Output of a DFT surrogate for known or invented materials (not simulated directly)

ML-DFT-r2SCAN run on Au4MnSe4 (C2/m) finished: E_form = -0.22 eV atom⁻¹
ML-r2SCAN+rVV10 run on CuGa2Po4 (No. 121) finished: E_form = -0.08 eV atom⁻¹
ML-DFT-r2SCAN run on Ta2RhAu (P4mm) finished: E_form = -0.30 eV atom⁻¹
ML-r2SCAN+rVV10 run on NaSrV2PO9 (P1) finished: E_form = -2.72 eV atom⁻¹
ML-r2SCAN-L run on Nb3InRu4N2 (No. 6) finished: E_form = -0.53 eV atom⁻¹
ML-r2SCAN+U run on SrMgNi(PO4)2 (No. 2) finished: E_form = -2.74 eV atom⁻¹
ML-r2SCAN+rVV10 run on Cu2Bi4TeS2O15 (No. 2) finished: E_form = -1.35 eV atom⁻¹
ML-DFT-r2SCAN run on Ba3La3Fe3Sn25Pt6 (No. 99) finished: E_form = -0.48 eV atom⁻¹
ML-DFT-r2SCAN run on CdZrS2 (No. 194) finished: E_form = -1.26 eV atom⁻¹
ML-DFT-r2SCAN run on Al11Fe2Rh14Au8 (No. 107) finished: E_form = -0.68 eV atom⁻¹
ML-DFT-r2SCAN run on ThMn2Cr2Ge8 (P3m1) finished: E_form = -0.11 eV atom⁻¹
ML-DFT-PBEsol run on CoNi8Ir2 (Cccm) finished: E_form = 0.02 eV atom⁻¹
ML-r2SCAN+rVV10 run on ZnRuF7 (No. 20) finished: E_form = -2.15 eV atom⁻¹
ML-DFT-r2SCAN run on NbAg8Sn2Au4F3 (No. 83) finished: E_form = -0.50 eV atom⁻¹
ML-r2SCAN+rVV10 run on CsOsSBr4 (No. 2) finished: E_form = -0.76 eV atom⁻¹
ML-DFT-r2SCAN run on SrTiN2 (No. 33) finished: E_form = -1.54 eV atom⁻¹